Machine-learning estimates, not calculations

P-6m2 tungsten mononitride (0001) grown on P6_3/mmc silver cobalt oxide (0001) | ML-r2SCAN+rVV10 (remark: this method failed a lab check: work of separation) | work of separation 3 J/m²
Fddd titanium disilicide (111) grown on P6/mmm vanadium diboride (10-11) | ML-r2SCAN+rVV10 | work of separation 2.5 J/m²
P2_1/m tantalum trisulfide (10-2) grown on Fm-3m cadmium oxide (100) | ML-r2SCAN+rVV10 (remark: this method failed a lab check: work of separation) | work of separation 0.4 J/m²
Fm-3m TiC(100) on Fm-3m HfN(100) | ML-r2SCAN+rVV10 | work of separation 4.8 J/m²
zirconium (0001) on a germanium dioxide (0001) (quartz type) substrate | ML-r2SCAN+rVV10 (remark: this method failed a lab check: a work of adhesion's change between two substrates) | work of separation 2.1 J/m²
Im-3m tungsten (100) grown on Pnma strontium stannate (001) | ML-r2SCAN+rVV10 (remark: this method failed a lab check: work of separation) | work of separation 3.6 J/m²
P4_2/mnm tin dioxide (110) grown on Pnma calcium orthogermanate (101) | ML-r2SCAN+rVV10 | work of separation 1.4 J/m²
P4/mmm SrNb4O6 (001) grown on P6_3/mmc ruthenium (10-11) | ML-r2SCAN+rVV10 | work of separation 2.1 J/m²
P6_3mc cadmium selenide (11-20) grown on Pnma Sr3GeO (010) | ML-r2SCAN+rVV10 | work of separation 1.2 J/m²
P2_1/m Bi2In4S9 (001) grown on Fd-3m lanthanum hafnate (110) | ML-r2SCAN+rVV10 | work of separation 0.9 J/m²
P-62m Pd2Ge (10-10) grown on Pnnm copper diselenide (010) | ML-r2SCAN+rVV10 | work of separation 1.4 J/m²
Cmcm ZrSi(010) on P63/mmc NiSb(10-11) | ML-r2SCAN+rVV10 | work of separation 2.7 J/m²
P-3m1 tantalum hemicarbide (0001) grown on P4_2/mnm titanium dioxide (100) | ML-r2SCAN+rVV10 (remark: this method failed a lab check: work of separation) | work of separation 2.5 J/m²
Im-3m molybdenum (100) grown on I-4 zinc indium telluride (001) | ML-r2SCAN+rVV10 (remark: this method failed a lab check: work of separation) | work of separation 2.7 J/m²
I4/m Nb5Te4 (110) grown on P4/nmm zirconium silicon selenide (001) | ML-r2SCAN+rVV10 | work of separation 0.4 J/m²
AgMg (110) on a fluorite-structured nickel disilicide (111) substrate | ML-r2SCAN+rVV10 (remark: this method has passed no lab check, and failed one on pairs that react) | work of separation 2.1 J/m²